# Neural-network predictions (not calculations)

Within ML-DFT (r2SCAN), one nickel and one antimony atom with their lattice sites swapped in Bi8Sn3Ni3Fe18Sb6 (R-3m, no. 166) (charge: 0) is found to have a swap energy ΔE_swap for two nearby atoms of 1.98 eV.
One palladium and one silicon atom with their lattice sites swapped in Pd2Si3 (P63/mmc, no. 194) (charge: 0) was studied in ML-DFT (r2SCAN), where its swap energy ΔE_swap for two nearby atoms equals 1.16 eV.
Within ML-DFT (r2SCAN), Rh and Cu on each other's sites in RhCu2 (Pnnm) (charge: 0) is found to have a swap energy ΔE_swap for two nearby atoms of 0.25 eV.
One nickel and one niobium atom with their lattice sites swapped in Nb2NiO6 (Pbcn, no. 60) (charge: 0) was studied in ML-DFT (r2SCAN), where its swap energy ΔE_swap for two nearby atoms equals 1.39 eV.
One cobalt and one rhodium atom with their lattice sites swapped in RhCoTi2 (Fm-3m, no. 225) (charge: 0) was studied in ML-DFT (r2SCAN), where its swap energy ΔE_swap for two nearby atoms equals 0.10 eV.
One cobalt and one nickel atom with their lattice sites swapped in CoNi2S4 (Fd-3m, no. 227) (charge: 0) was studied in ML-DFT (r2SCAN), where its swap energy ΔE_swap for two nearby atoms equals 0.19 eV.
Within ML-r2SCAN+rVV10, one barium and one calcium atom with their lattice sites swapped in CaBaS2 (P21/c, no. 14) (charge: 0) is found to have a swap energy ΔE_swap for two nearby atoms of 0.89 eV.
La and Y on each other's sites in La3YO6 (R-3) (charge: 0) was studied in ML-DFT (r2SCAN), where its swap energy ΔE_swap for two nearby atoms equals 0.22 eV.
Within ML-r2SCAN+rVV10, one phosphorus and one arsenic atom with their lattice sites swapped in In4AsP3 (I-42m, no. 121) (charge: 0) is found to have a swap energy ΔE_swap for two nearby atoms of -0.03 eV.
One manganese and one antimony atom with their lattice sites swapped in MnSb2Se4 (C2/m, no. 12) (charge: 0) was studied in ML-r2SCAN+rVV10, where its swap energy ΔE_swap for two nearby atoms equals 0.49 eV.
One tin and one vanadium atom with their lattice sites swapped in SnVIr2 (I4/mmm, no. 139) (charge: 0) was studied in ML-DFT (r2SCAN), where its swap energy ΔE_swap for two nearby atoms equals 1.18 eV.
Within ML-r2SCAN+U, one vanadium and one yttrium atom with their lattice sites swapped in V2YBaO5 (P4/mmm, no. 123) (charge: 0) is found to have a swap energy ΔE_swap for two nearby atoms of 3.46 eV.